Output of a DFT surrogate for possibly hypothetical materials (not first-principles results)

CrTaO₃·5H₂O (#1) / ML-HSE / predicted electronic band gap: 4.67 eV
SrMo3O10 (P-3) / ML-HSE / predicted electronic band gap: 3.89 eV
Li₂LaGaSe₄ (#121) / ML-DD-r2SCANH with spin-orbit coupling / predicted electronic band gap: 2.56 eV
AuAlGeSe₄ (#82) / ML-HSE / predicted electronic band gap: 1.86 eV
Be₃PoS₂ (#156) / ML-HSE / predicted electronic band gap: 1.67 eV
CaP₂O₆ (#15) / ML-HSE / predicted electronic band gap: 7.69 eV
C₁₉H₁₈N₂O (#9) / ML-HSE / predicted electronic band gap: 3.80 eV
CuHg₂GaS₄ (#82) / an ML model of an optimally tuned hybrid with spin-orbit coupling / predicted electronic band gap: 0.96 eV
Ho₃CuGeS₇ (#173) / ML-HSE (remark: 4f levels left out) / predicted electronic band gap: 2.76 eV
TiO(NO₃)₂ (#164) / ML-HSE / predicted electronic band gap: 3.49 eV
MoCu₇HgIn₇O₁₆ (#12) / ML-HSE / predicted electronic band gap: 0.88 eV
Cs₅SnBi₂P (#148) / ML-HSE / predicted electronic band gap: 0.82 eV
BaCa6Mg2O9 (C2) / ML-evGW0 / predicted electronic band gap: 6.05 eV
YSnOS₂ (#225) / ML-HSE / predicted electronic band gap: 0.00 eV
CuNi₇P₁₆O₄₈ (#2) / ML-HSE / predicted electronic band gap: 2.96 eV
Ge₁₅O₈N₁₄ (#9) / ML-HSE / predicted electronic band gap: 3.59 eV
CuHgAuSnTe₃S (#8) / ML-HSE / predicted electronic band gap: 0.07 eV
β-HgCrO₄ / ML-HSE / predicted electronic band gap: 2.85 eV
Pt3CuO6 (Cmmm) / ML-HSE / predicted electronic band gap: 0.88 eV
Ti15H13MnGeO5 (P-1) / ML-HSE / predicted electronic band gap: 0.04 eV
Ca8Ti7HfO24 (I4/m) / ML-HSE / predicted electronic band gap: 3.95 eV
Rb₁₇BaMg₉OF₃₅ (#107) / ML-HSE / predicted electronic band gap: 4.73 eV
KLiPuI₆ (#163) / ML-HSE / predicted electronic band gap: 1.43 eV
Zr₁₆Nb₃FeRh₄ (#124) / ML-HSE / predicted electronic band gap: 0.00 eV
La₉Al₁₇Zn₂N₂O₃₈ (#230) / ML-HSE / predicted electronic band gap: 3.80 eV
BaCaTa₂O₇ (#71) / ML-HSE / predicted electronic band gap: 3.84 eV
Na₄Nb₄Bi₃Se₁₆O (#72) / ML-HSE / predicted electronic band gap: 0.04 eV
CrZr₃S₆ (#148) / ML-HSE / predicted electronic band gap: 0.00 eV
BiInSe₃ (#6) / ML-HSE / predicted electronic band gap: 1.44 eV
FeHf₂ (#164) / ML-HSE / predicted electronic band gap: 0.00 eV
LuAl3S6 (R3) / ML-HSE / predicted electronic band gap: 3.22 eV
Sr₄NbVBi₂O₁₂ (#107) / ML-HSE / predicted electronic band gap: 2.29 eV